Machine-learning estimates, not calculations

When P63/mmc ScTe(10-13) on Im-3m Mo(110) is calculated with ML-r²SCAN+rVV10, the work of separation is 2.65 J/m2. When P6/mmm HfB2(10-11) on Im-3m Ta(100) is calculated with ML-r²SCAN+rVV10, the work of separation is 4.13 J/m2. When a rhombohedral PtTe(0001)/hexagonal Nb₃S₄(101̄0) junction is calculated with ML-r²SCAN+rVV10, the work of separation is 1.18 J/m2. When a tetragonal TaTe₄(100)/bcc W(110) junction is calculated with ML-r²SCAN+rVV10, the work of separation is 2.1 J/m2.